{"compound": "crystalline V3MoC4 deposited on a-ZrO2", "method": "ML-r²SCAN", "remark": "a learned potential made the glass; this method failed a lab check", "Φm,eff [eV]": 4.3}
{"compound": "Hf3Sc deposited on a-Al2O3", "method": "ML-r²SCAN", "remark": "a learned potential made the glass; this method failed a lab check", "Φm,eff [eV]": 3.6}
{"compound": "AlHf deposited on a-HfSiO4", "method": "ML-r²SCAN", "remark": "a learned potential made the glass; this method failed a lab check", "Φm,eff [eV]": 3.9}
{"compound": "PdSc deposited on a-Al2O3, interfacial oxygen 2 nm⁻²", "method": "ML-r²SCAN", "remark": "a learned potential made the glass; this method failed a lab check", "Φm,eff [eV]": 3.7}